Surrogate-model predictions

Vacancy-assisted diffusion of substitutional La on Co sites in hcp cobalt (P6$_{3}$/mmc, no. 194) was studied in estimated r²SCAN, where its migration barrier equals 1.46 eV.
Interstitial Be diffusion in fluorite-type calcium fluoride (Fm-3m, no. 225) (2+ charge state) was studied in surrogate r²SCAN, where its migration barrier equals 0.97 eV.
Within ML-estimated r²SCAN, interstitial Bi diffusion in ordered zinc-blende In$_{0.5}$Ga$_{0.5}$As (P-4m2, no. 115) (1+ charge state) is found to have a migration barrier of 0.78 eV.
Within ML-estimated r²SCAN, interstitial Pd diffusion in zinc-blende gallium phosphide (F-43m, no. 216) (neutral charge state) is found to have a migration barrier of 0.44 eV.
Within ML-predicted r²SCAN, interstitial Co diffusion in zircon-type hafnium silicate (I4$_{1}$/amd, no. 141) (2+ charge state) is found to have a migration barrier of 0.58 eV.
Within surrogate r²SCAN, interstitial Cd diffusion in tetragonal strontium titanate (I4/mcm, no. 140) (2+ charge state) is found to have a migration barrier of 0.95 eV.
Vacancy-assisted diffusion of substitutional N on O sites in polar orthorhombic hafnium oxide (Pca2$_{1}$, no. 29) (1+ charge state) was studied in ML-r²SCAN, where its migration barrier equals 1.41 eV.
Vacancy-assisted diffusion of substitutional Zn on Zr sites in rock-salt zirconium nitride (Fm-3m, no. 225) was studied in estimated r²SCAN, where its migration barrier equals 3.4 eV.
C migration by the interstitial mechanism in ZrSiO4 (I41/amd) (zircon-type, charge -2) was studied in ML-r²SCAN, where its migration barrier equals 1.33 eV.
Within estimated r²SCAN, interstitial As diffusion in ordered crystalline IGZO (P2/m, no. 10) (5+ charge state) is found to have a migration barrier of 1.96 eV.
Within surrogate r²SCAN, C migration by the interstitial mechanism in ZnSe (F-43m) (zinc-blende, charge -2) is found to have a migration barrier of 1 eV.
Interstitial Sn diffusion in anatase titanium dioxide (I4$_{1}$/amd, no. 141) (2+ charge state) was studied in ML-predicted HSE, where its migration barrier equals 1.27 eV.
Interstitial S diffusion in bixbyite scandium oxide (Ia-3, no. 206) (2+ charge state) was studied in ML-estimated r²SCAN, where its migration barrier equals 1.57 eV.
Within surrogate HSE, interstitial Si diffusion in zinc-blende boron arsenide (F-43m, no. 216) (neutral charge state) is found to have a migration barrier of 1.24 eV.
Within estimated r²SCAN, vacancy-assisted diffusion of substitutional Br on Si sites in fluorite-type cobalt disilicide (Fm-3m, no. 225) is found to have a migration barrier of 1.87 eV.
Within ML-predicted HSE, I migration by the interstitial mechanism in GeO2 (P42/mnm) (rutile, charge +3) is found to have a migration barrier of 1.72 eV.